NaLuS<sub>2</sub>(10-14) [R-3m] contacted by LaRh<sub>2</sub>(110) [Fd-3m]
functional: ML-r²SCAN+rVV10 with HSE06 band edges
remark: this method failed a lab check
n-type Schottky barrier: 0.87 eV

amorphous Ta23S42Te35
functional: ML-r²SCAN+rVV10
remark: a learned potential made the glass
energy of formation from the elements: -0.50 eV per atom

P63/mmc Ta2AlC(0001) on Pn-3m SiC2N4(100)
functional: ML-r²SCAN+rVV10 with HSE06 band edges
remark: this method failed a lab check
n-type Schottky barrier: 2.96 eV

SnO(001) [P4/nmm] contacted by Ag<sub>3</sub>Sn(100) [Pmmn]
functional: ML-r²SCAN+rVV10 with HSE06 band edges
remark: this method failed a lab check
n-type Schottky barrier: -0.28 eV

Mn-Pd-Al compound MnPdAl<sub>2</sub> (space group I4/mmm, no. 139), (112) face
functional: ML-PBEsol
vacuum work function: 4.74 eV

indium copper palladium fluoride (InCu<sub>2</sub>PdF<sub>11</sub>) (space group C2/m, no. 12)
functional: ML-r2SCAN
E<sub>f</sub>: -1.93 eV per atom

Tb<sub>2</sub>Si<sub>2</sub>O<sub>7</sub>/InP stack
functional: ML-r²SCAN with hybrid band edges
remark: a learned potential made the glass; this method failed a lab check; 4f levels left out
conduction band offset (Tb<sub>2</sub>Si<sub>2</sub>O<sub>7</sub> minus InP): 3.31 eV

yttrium niobate (space group C2/c, no. 15), neutral O vacancy (V<sub>O</sub>), O-rich
functional: ML-LDA
defect formation energy: 6.09 eV